Machine-learning estimates, not calculations

Crystal, Functional, Remark, Interface separation energy [J/m^2]
cubic ZnS (110)/orthorhombic Rb2PtS2 (001), ML-predicted r2SCAN+rVV10, -, 0.33
I4/mmm SrGa4(101) on F-43m BN(110), ML-predicted r2SCAN+rVV10, this method failed a lab check: work of separation, 0.96
orthorhombic SrCaGe (100)/cubic RuSi (100), ML-predicted r2SCAN+rVV10, -, 1.8
P4/mmm NbRu(101) on P-3m1 MgBr2(0001), ML-predicted r2SCAN+rVV10, this method failed a lab check: work of separation, 0.34
antiperovskite Ti3InN (110)/perovskite CaSnO3 (010), ML-predicted r2SCAN+rVV10, this method failed a lab check: work of separation, 4.47
I-43d Th3P4(110) on Fm-3m SnF3(110), ML-predicted r2SCAN+rVV10, -, 2.21
rhombohedral KLuS2 (0001)/orthorhombic Pb2OClF (001), ML-predicted r2SCAN+rVV10, -, 0.29
trigonal HfS2 (0001)/trigonal MgO2H2 (0001), ML-predicted r2SCAN+rVV10, -, 0.31
rhombohedral Y2C (0001)/cubic TiIr3 (110), ML-predicted r2SCAN+rVV10, -, 3.83
Im-3m Mo(100) on R-3m TlSbTe2(10-14), ML-predicted r2SCAN+rVV10, this method failed a lab check: work of separation, 3.2
cubic GaSb (110)/spinel Mg2GeO4 (110), ML-predicted r2SCAN+rVV10, -, 1.59
tetragonal Hf3Ge2 (100)/orthorhombic Nb3B4 (001), ML-predicted r2SCAN+rVV10, -, 4.15